According to ML-r2SCAN with HSE06 band edges, VCoSi on In2AsP(001) (remark: this method failed a lab check) has an electron barrier of 0.00 eV.
At the ML-r²SCAN level, Cu and In on each other's sites in LiCuIn (P-62m) (charge: 0) shows an energy to exchange two nearby atoms of 0.61 eV.
At the ML-r²SCAN level, Tl4Mo5O17 (P-1) shows an estimated band gap of 2.75 eV.
According to ML-r²SCAN, the (102) surface of La2YCoSn (P4/mmm) has a work function of 2.89 eV.
At the ML-r2SCAN+rVV10 with HSE06 band edges level, CoAl(110) on LiNbO3(11−20) (lithium niobate structure) shows an electron barrier of 0.90 eV.
At the ML-r2SCAN+rVV10 level, P63/mmc Ti2AlC(0001) on P63/mmc CuS(0001), fit 2 (remark: this method failed a lab check) shows a work of separation of 4.95 J/m².
According to ML-r²SCAN, Ti$_2$CuN (Cmcm) has a phonon-limited resistivity at 300 K of 45.6 μΩ cm.
According to ML-r2SCAN+rVV10, Ag$_2$MgSnTe$_4$ (R3m) has a bulk modulus of 43.5 GPa.
According to ML-r²SCAN, HfRh$_2$Nb$_3$(121) surface (Immm) has a work function of 4.22 eV.
According to ML-r2SCAN+rVV10, a TiAl(101)/Li$_2$O(110) (antifluorite structure) stack (remark: this method failed a lab check) has a work of separation of 1.43 J/m².
According to ML-r²SCAN, CsSbIF$_3$ (P2$_1$) has a hole mass of 3.00 m_e.
At the ML-HSE level, Rb4NaSbO3 (C2/m) shows an estimated band gap of 1.82 eV.
According to ML-r²SCAN, a crystalline NbZrC$_2$ gate on a-HfO$_2$ (remark: a learned potential made the glass; this method failed a lab check) has an effective work function of 4.05 eV.
According to an ML model of a dielectric-dependent hybrid + spin-orbit coupling, a β-Al$_{0.5}$Ga$_{1.5}$O$_3$/β-Al$_{0.75}$In$_{0.25}$GaO$_3$ heterostructure on a (001) β-In$_{0.25}$Ga$_{1.75}$O$_3$ substrate (remark: this method failed a lab check) has a hole barrier from the first layer into the second of 0.09 eV.
At the ML-r²SCAN level, the Zn–Ge antisite pair in Ti$_2$ZnGe (P2$_1$/m) (charge: 0) shows an energy to exchange two nearby atoms of 0.30 eV.
At the ML-r²SCAN level, GdFe$_2$Ga$_2$ (Imm2) (remark: without LO-TO splitting) shows a highest zone-center phonon frequency of 260 cm-1.